These calculated values have been blurred a little, so none is exact

According to approximate HSE, the phosphorus–sulfur complex (P_Si–S_Si) in silicon (Si) has an E(+/0) - E_VBM of 1.21 eV. At the approximate HSE level, Hf on Zr's site next to Nb on Zr's site in monoclinic ZrO2 (P21/c) shows an E(0/-) - E_VBM of 4.25 eV. According to approximate HSE, the lutetium–tin complex (Lu_Hf–Sn_Hf) in baddeleyite-type hafnium oxide has an E(+/0) - E_VBM of 0.69 eV.